ML estimates for real and hypothetical materials (not simulated directly).

ML-r2SCAN+rVV10 with HSE06 band edges run on Ag(001) on GaN(11−20) (wurtzite structure) finished: ΦBn = 1.23 eV
ML-r2SCAN+rVV10 with HSE06 band edges run on Rh (001)/GaPO₄ (011̄2) (berlinite structure) interface finished: ΦBn = 2.71 eV